{"formula": "orthorhombic AlB4Mg", "sg": "Cmmm", "xc": "ML-DFT-r2SCAN", "estimated band gap in the presence of spin-orbit coupling [eV]": 0.0}
{"formula": "Zr26TiO54", "sg": "Fm-3m", "xc": "ML-r2SCANh", "estimated band gap in the presence of spin-orbit coupling [eV]": 4.2}
{"formula": "C5H5AuFNO", "sg": "P-1", "xc": "ML-DFT-HSE06", "estimated band gap in the presence of spin-orbit coupling [eV]": 3.3}
{"formula": "hexagonal AgBiPr", "sg": "P63mc", "xc": "ML-DFT-r2SCAN", "remark": "4f levels left out", "estimated band gap in the presence of spin-orbit coupling [eV]": 0.0}